Predictions of a model fitted to DFT.

Calculations on Na4GaAl2Si3O12Cl (Cc, #9) with ML-r2SCAN and HSE06 yield an ε_inf of 2.25.

Calculations on CsLiCdP2O7 (Pmc21, #26) with ML-DFT (PBEsol) yield an ε_inf of 2.76.

With ML-DFT (r2SCAN), we obtain for La2Lu3Al2Ga21N28 (P1) an optical dielectric constant calculated with r2SCAN of 5.88.

Calculations on TlTi(CO3)F (P-62m) with ML-hybrid DFT (HSE06) yield an ε_inf of 3.83.

With ML-DFT (r2SCAN), we obtain for As2O5 (C2, #5) an ε_inf of 3.44.

With ML-hybrid DFT (HSE06), we obtain for RaNb2VIrO11 (P4nc, #104) an ε_inf of 5.99.

With ML-HSEsol, we obtain for AlZn3GaSe6 (aluminum zinc gallium selenide) (C2/c, #15) an ε_inf of 5.95.

With ML-hybrid DFT (HSE06), we obtain for AuAlN2 (gold aluminum nitride) (P63/mmc, #194) an ε_inf of 7.70.

With ML-DFT (r2SCAN), we obtain for NaGe2N3 (Cmc21, #36) an optical dielectric constant calculated with r2SCAN of 4.62.

Calculations on CsBaPSe4 (P21/m) with ML-hybrid DFT (HSE06) yield an ε_inf of 4.41.

With ML-DFT (r2SCAN), we obtain for SrHfMgBi2SeO9 (P21/c, #14) an ε_inf of 4.83.

With ML-HSE06, on the structure from r2SCAN+U+rVV10, we obtain for K2CaV2O7 (potassium calcium vanadium oxide) (P-1, #2) an ε_inf of 2.94.

With ML-r2SCAN and r2SCAN+rVV10, we obtain for NaLiZn2S2Cl2 (Ima2) an ε_inf of 3.48.

Calculations on Na2SrF4 (sodium strontium fluoride) (Pbam, #55) with ML-r2SCAN+U and HSE06 yield an ε_inf of 1.92.

With ML-hybrid DFT (HSE06), we obtain for LuYO3 (C2/c) an ε_inf of 3.55.

With ML-r2SCAN and r2SCAN+rVV10, we obtain for SiGeSe (Pnna, #52) an ε_inf of 8.8.

With ML-DFT (r2SCAN), we obtain for K3RbTa4O12 (potassium rubidium tantalum oxide) (Im-3m, #229) an optical dielectric constant calculated with r2SCAN of 5.00.

With ML-hybrid DFT (HSE06), we obtain for K2BaZnCo2F12 (C2/c, #15) an ε_inf of 2.30.

With ML-hybrid DFT (HSE06), we obtain for KH3P2O6 (P-1, #2) an ε_inf of 2.28.

With ML-r2SCAN and HSE06, we obtain for SrZn(CO3)F2 (I4mm) an ε_inf of 2.52.

Calculations on CoMnO3 (cobalt manganese oxide) (R-3m, #166) with ML-hybrid DFT (HSE06) yield an ε_inf of 6.50.

Calculations on Ba7SrGa32O56 (barium strontium gallium oxide) (C2, #5) with ML-hybrid DFT (HSE06) yield an ε_inf of 3.23.

Calculations on K3AgSe2 (R-3c) with ML-hybrid DFT (HSE06) yield an ε_inf of 3.37.

With ML-DFT (r2SCAN), we obtain for Ba5HfP4F2 (Cm, #8) an ε_inf of 6.07.

Calculations on Ag2HgBaCl4 (silver mercury barium chloride) (I-42m, #121) with ML-DFT (r2SCAN) yield an ε_inf of 3.94.

With ML-r2SCAN and r2SCAN+rVV10, we obtain for Cs2Cd2S3 (cesium cadmium sulfide) (C2/m, #12) an ε_inf of 4.41.

Calculations on Ta2O5 (tantalum oxide) (P21/m, #11) with ML-hybrid DFT (HSE06) yield an ε_inf of 4.38.

With ML-DFT (r2SCAN), we obtain for Ba7La3BiAs14S31 (P1, #1) an optical dielectric constant calculated with r2SCAN of 6.90.

With ML-hybrid DFT (HSE06), we obtain for BaSc2O(BO3)2 (R32, #155) an ε_inf of 2.56.

Calculations on Zn8Ca3O11 (zinc calcium oxide) (Cc, #9) with ML-DFT (r2SCAN) yield an optical dielectric constant calculated with r2SCAN of 3.93.

With ML-hybrid DFT (HSE06), we obtain for Mg3CaO4 (magnesium calcium oxide) (I4/mcm, #140) an ε_inf of 3.16.

Calculations on BaEuF4 (barium europium fluoride) (P21/m, #11) with ML-DFT (r2SCAN) yield an ε_inf of 2.76.